Estimated by a model fitted to DFT

{"formula": "VRh3 (110) grown on Y2C (0001)", "xc": "estimated r2SCAN+rVV10", "work of separation [J/m²]": 3.68}
{"formula": "Mg (10-10) grown on AgTcO4 (101)", "xc": "estimated r2SCAN+rVV10", "remark": "this method failed a lab check: work of separation", "work of separation [J/m²]": 2.84}
{"formula": "Mo2B (101) grown on LaOF (101)", "xc": "estimated r2SCAN+rVV10", "remark": "this method failed a lab check: work of separation", "work of separation [J/m²]": 1.48}
{"formula": "I-4 Ni3P(110) on F-43m AlSb(100)", "xc": "estimated r2SCAN+rVV10", "remark": "this method failed a lab check: work of separation", "work of separation [J/m²]": 1.78}
{"formula": "Fd-3m LaPt2(111) on R-3c Ga2O3(01-12)", "xc": "estimated r2SCAN+rVV10", "remark": "this method failed a lab check: work of separation", "work of separation [J/m²]": 2.64}
{"formula": "NiAs (10-11) grown on TiB2 (0001)", "xc": "estimated r2SCAN+rVV10", "work of separation [J/m²]": 4.82}
{"formula": "LaRu2 (111) grown on Nb (110)", "xc": "estimated r2SCAN+rVV10", "work of separation [J/m²]": 2.95}
{"formula": "CaGeN2 (110) grown on HfSe2 (0001)", "xc": "estimated r2SCAN+rVV10", "work of separation [J/m²]": 0.4}
{"formula": "SrTiO3 (100) grown on ThSe2 (100)", "xc": "estimated r2SCAN+rVV10", "work of separation [J/m²]": 0.43}
{"formula": "Pnma HfSi(210) on Fm-3m Rb2TeCl6(100)", "xc": "estimated r2SCAN+rVV10", "remark": "this method failed a lab check: work of separation", "work of separation [J/m²]": 0.44}
{"formula": "MgB2 (10-10) grown on PdAs2 (100)", "xc": "estimated r2SCAN+rVV10", "work of separation [J/m²]": 1.98}
{"formula": "R-3m LiPb(10-11) on P63/mmc Co(10-10)", "xc": "estimated r2SCAN+rVV10", "work of separation [J/m²]": 2.24}
{"formula": "Tm (10-10) grown on Zr2Si (001)", "xc": "estimated r2SCAN+rVV10", "work of separation [J/m²]": 3.12}
{"formula": "Fd-3m MgAl2O4(100) on R3m CsGeI3(11-20)", "xc": "estimated r2SCAN+rVV10", "work of separation [J/m²]": 0.6}
{"formula": "WO3 (001) grown on SrO (100)", "xc": "estimated r2SCAN+rVV10", "work of separation [J/m²]": 0.43}
{"formula": "hexagonal Co (0001) grown on CaZnF4 (101)", "xc": "estimated r2SCAN+rVV10", "remark": "this method failed a lab check: work of separation", "work of separation [J/m²]": 0.98}
{"formula": "Fm-3m MgS(100) on P-3m1 CaO2H2(0001)", "xc": "estimated r2SCAN+rVV10", "work of separation [J/m²]": 0.34}
{"formula": "Fm-3m Al(111) on Fm-3m PbSe(110)", "xc": "estimated r2SCAN+rVV10", "remark": "this method failed a lab check: work of separation", "work of separation [J/m²]": 0.79}
{"formula": "La (111)–W2C (101) (ζ-Fe2N structure) interface", "xc": "estimated r2SCAN+rVV10", "remark": "this method has passed no lab check, and failed one on pairs that react", "work of separation [J/m²]": 3.24}
{"formula": "SrSb2O6 (10-12) grown on SrO (100)", "xc": "estimated r2SCAN+rVV10", "work of separation [J/m²]": 1.03}
{"formula": "Ca (110) grown on hexagonal Co (10-11)", "xc": "estimated r2SCAN+rVV10", "work of separation [J/m²]": 2.65}
{"formula": "NaTmS2 (10-14) grown on AgGaS2 (110)", "xc": "estimated r2SCAN+rVV10", "work of separation [J/m²]": 0.67}
{"formula": "LaPd3 (111) grown on HfSe3 (001)", "xc": "estimated r2SCAN+rVV10", "remark": "this method failed a lab check: work of separation", "work of separation [J/m²]": 1.43}
{"formula": "TiRe (100) grown on PdGe (101)", "xc": "estimated r2SCAN+rVV10", "work of separation [J/m²]": 3.9}
{"formula": "c-BN (100) grown on tetragonal HfO2 (100)", "xc": "estimated r2SCAN+rVV10", "work of separation [J/m²]": 3.77}
{"formula": "Ti2AlN (0001) grown on BiNbO4 (010)", "xc": "estimated r2SCAN+rVV10", "remark": "this method failed a lab check: work of separation", "work of separation [J/m²]": 3.46}
{"formula": "MoB2 (10-11) grown on InSe (0001) (P63/mmc)", "xc": "estimated r2SCAN+rVV10", "remark": "this method failed a lab check: work of separation", "work of separation [J/m²]": 1.22}
{"formula": "IrGe4 (10-11) grown on Cu2HgSiTe4 (001)", "xc": "estimated r2SCAN+rVV10", "remark": "this method failed a lab check: work of separation", "work of separation [J/m²]": 0.82}
{"formula": "P63/mmc V2GaC(10-10) on P6/mmm TaB2(10-11)", "xc": "estimated r2SCAN+rVV10", "work of separation [J/m²]": 1.7}
{"formula": "Hf (10-10) grown on Rb2ZnCl4 (011)", "xc": "estimated r2SCAN+rVV10", "remark": "this method failed a lab check: work of separation", "work of separation [J/m²]": 0.87}
{"formula": "hexagonal BN (0001) grown on BeSe (111)A", "xc": "estimated r2SCAN+rVV10", "work of separation [J/m²]": 0.38}
{"formula": "Co2MnSi (110) grown on MgCN2 (01-12)", "xc": "estimated r2SCAN+rVV10", "remark": "this method failed a lab check: work of separation", "work of separation [J/m²]": 0.56}